1L MoTe2 on an Ag(110) electrode | ML-r2SCAN+rVV10 | energy per unit area to separate the interface into unrelaxed slabs: 0.8 J/m²